These calculated values have been blurred a little, so none is exact

| Formula | Symmetry | System | Method | Remark | Result |
|---|---|---|---|---|---|
| AlN | - | Li_Al-v_N complex | approximate HSE06 | - | complex binding energy ((Li_Al–v_N) (q = +2) from Li_Al (q = 0) + v_N (q = +2), positive if bound) 2.76 eV |
| cubic Y₂O₃ | - | Hf_Y-v_Y complex | approximate HSE06 | the host may rearrange around Hf_Y–v_Y(+2); the host may rearrange around v_Y(+1) | complex binding energy ((Hf_Y–v_Y) (q = +2) from Hf_Y (q = +1) + v_Y (q = +1), positive if bound) 0.34 eV |
| 4H-SiC | - | B_C-v_C complex | approximate HSE06 | - | complex binding energy ((B_C–v_C) (q = +1) from B_C (q = -1) + v_C (q = +2), positive if bound) 0.94 eV |
| monoclinic HfZrO₄ | Pc | N_O-W_Hf complex, alloy with ordered site occupancy | approximate HSE06 | some electrons of N_O–W_Hf(-4) may be the host's own; some electrons of W_Hf(-3) may be the host's own; a level of N_O–W_Hf may be missing | complex binding energy ((N_O–W_Hf) (q = -4) from N_O (q = -1) + W_Hf (q = -3), positive if bound) -0.08 eV |
| polar orthorhombic HfO₂ | Pca2₁ | La_Hf-Sr_Hf complex | approximate HSE06 | the host may rearrange around La_Hf–Sr_Hf(0) | complex binding energy (neutral defects, positive if bound) 0.1 eV |
| wurtzite GaN | P63mc | Cd on Ga's site next to Ge on Ga's site | approximate HSE06 | - | complex binding energy ((Cd_Ga–Ge_Ga) (q = +1) from Cd_Ga (q = 0) + Ge_Ga (q = +1), positive if bound) 0.35 eV |
| theta-Al₂O₃ | - | Hᵢ-Hᵢ complex | approximate HSE06 | - | complex binding energy ((Hᵢ–Hᵢ) (q = +2) from Hᵢ (q = +1) + Hᵢ (q = +1), positive if bound) -0.28 eV |
| β-Ga₂O₃ | C2/m | Sn_Ga-v_Ga complex | approximate HSE06 | Sn_Ga–v_Ga can rearrange into a lower defect; v_Ga can rearrange into a lower defect | complex binding energy (neutral defects, positive if bound) 3.32 eV |
| zinc-blende SiGe | - | As_Si-P_Ge complex, alloy with ordered site occupancy | approximate HSE06 | As_Si–P_Ge(+2) can rearrange into a lower defect; As_Si–P_Ge can rearrange into a lower defect | complex binding energy ((As_Si–P_Ge) (q = +2) from As_Si (q = +1) + P_Ge (q = +1), positive if bound) -0.34 eV |
| Si | - | In_Si-Siᵢ complex | approximate HSE06 | - | complex binding energy (neutral defects, positive if bound) 1.66 eV |
| alpha-quartz SiO2 | P3221 | Mg on Si's site next to interstitial F | approximate HSE06 | Mg_Si–F_i(0) can rearrange into a lower defect; Mg_Si–F_i can rearrange into a lower defect; the host may rearrange around Mg_Si(0); F_i can rearrange into a lower defect | complex binding energy ((Mg_Si–Fᵢ) (q = 0) from Mg_Si (q = 0) + Fᵢ (q = 0), positive if bound) 1.29 eV |
| h-BN | P63/mmc | C on N's site next to C on N's site | approximate HSE06 | - | complex binding energy ((C_N–C_N) (q = +1) from C_N (q = 0) + C_N (q = +1), positive if bound) 0.28 eV |
| sphalerite (ZnS) | - | v_Zn-Hᵢ complex | approximate HSE06 | - | complex binding energy (neutral defects, positive if bound) 3.64 eV |
| monoclinic InGaZnO₄ | P2/m | N_O-W_In complex, alloy with ordered site occupancy | approximate HSE06 | - | complex binding energy ((N_O–W_In) (q = +2) from N_O (q = 0) + W_In (q = +2), positive if bound) 1.53 eV |
| zinc-blende GaAs | F-43m | B on Ga's site next to O on As's site | approximate HSE06 | B_Ga–O_As(-3) has rearranged away from the named sites; the host may rearrange around O_As(-1) | complex binding energy (Fermi level at the conduction band minimum, positive if bound) 0.86 eV |
| hexagonal La₂O₃ | - | Ge_La-Hᵢ complex | approximate HSE06 | the host may rearrange around Ge_La–H_i(-2) | complex binding energy ((Ge_La–Hᵢ) (q = -2) from Ge_La (q = -1) + Hᵢ (q = -1), positive if bound) -0.25 eV |